Rough figures, taken from calculations and perturbed at random

- bulk 2H-MoS2, nearest-neighbor pair of a C_S substitution and carbon at a sulfur site: approximate HSE06 location of ε(-1/-2) above the valence band edge 0.44 eV
- monoclinic HfO2 (P21/c), Nb on Hf's site next to Sc on Hf's site: approximate HSE06 0/-1 charge-state transition energy above the VBM 4.01 eV